Every entry in this file is a machine-learned estimate of what the listed functional would return, not a calculated or measured result. Some random noise has been added.

Within the estimated HSE06 approximation, the full dissociation energy (cost of separating the cluster into a vacancy and individual dopants, all neutral) for a vacancy decorated with two Al and two Zn on adjacent substitutional sites in silicon takes the value 5.6 eV.
The estimated r2SCAN+rVV10 result for the work of separation (relaxed, with the impurity staying on whichever surface gives the lower energy) of the Sr(111)/N-ended ε-Fe2N-type Ta2N(-12-11) interface with a sheet density of 5.9e14 H atoms per cm² (remark: this method has passed no lab check, and failed one on pairs that react) is 1.7 J/m2.
Going by estimated r2SCAN, the relaxed separation energy per unit area for an overlayer of Au(111) on VSi2(0001) (C40 structure) with 11.3 F atoms per square nanometre at the buried interface (remark: not checked against measurements) should be 0.1 J/m².
System: the Mg(0001)-on-Ti-ended 211 MAX-type Ti2GaC(0001) interface carrying 8.8e14 atoms/cm² of Cl (remark: not checked against measurements); functional: estimated r2SCAN; relaxed film-substrate work of separation: 0.2 J/m2.
System: As occupying one Cu site and the C_Cu substitutional defect in adjacent positions in the Cu2O (Pn-3m) lattice; functional: estimated HSE06; binding energy (energy released when two neutral defects form a neutral pair): 0.66 eV.
For reference, the estimated r2SCAN work of separation (relaxed, with the impurity staying on whichever surface gives the lower energy) for an overlayer of Bi(0001) on MgB-ended aluminium diboride-type MgB2(10-14) with 7.8e14 atoms/cm² of N at the buried interface (remark: not checked against measurements) is 0.3 J/m².
Within estimated r2SCAN, the segregation energy (final minus initial energy as the dopant leaves the semiconductor interior for the best interface site) for P occupying one Ge site at the plane of contact between RhTe2 and Ge(110) (remark: an idealized interface) comes to about -0.66 eV.
For the relaxed separation energy per unit area for Ir(111) on V-ended VB2(0001) (aluminium diboride structure) with Cl at a dose of 5.6e14 cm^-2 between them (remark: not checked against measurements), the estimated r2SCAN value is about 0.0 J/m2.
For a system consisting of Si (Fd-3m) with the Zn interstitial sitting right next to a substitutional Cl atom, the estimated HSE06 neutral-state binding energy is 2.59 eV.
With exchange and correlation described by estimated HSE06, the defect-defect binding energy for MoS2 (P63/mmc) with Pd at an interstitial site sitting right next to a single W interstitial (remark: all defects neutral) is 0.8 eV.
Question: For the nearest-neighbour configuration of an interstitial Cl atom and the Sb_O substitutional defect in zircon, ZrSiO4, what is the pair binding energy (neutral charge states, negative if unbound) in estimated HSE06? Answer: 2.7 eV.
For one C atom in an interstitial position as a nearest neighbour of one P atom in place of a host O atom in HfSiO4 (I41/amd) (remark: all defects neutral), the estimated HSE06 defect-pair binding energy is 3.2 eV.
For one Se atom in place of a host Si atom at the boundary between Si(001) and a film of Y2In (remark: an idealized interface), we find the estimated r2SCAN segregation energy (final minus initial energy as the dopant leaves the semiconductor interior for the best interface site) to be -3.1 eV.
For the solute segregation energy (energy with the dopant at its preferred interface site less that with it in the semiconductor) of a single Nb interstitial sitting between the IrGe film and the SiGe(110) surface (remark: an idealized interface), estimated r2SCAN yields -2.33 eV.
What does estimated HSE06 give for the binding energy (separated minus paired, all defects neutral) of a defect pair in zinc-blende ZnS with an extra Fe atom between lattice sites next to an extra Hf atom between lattice sites? about 2.2 eV.
For one H atom in an interstitial position located at the SiGe(110)/Cu boundary (remark: an idealized interface), the bulk-to-interface transfer energy (dopant energy at the best interface site minus that in the semiconductor) at the estimated r2SCAN level of theory is -1.38 eV.
The estimated r2SCAN functional places the interfacial dopant segregation energy for one As atom in place of a host Si atom at the interface of Si(001) with an overlayer of Ir (fcc) (remark: an idealized interface) at about -1.2 eV.
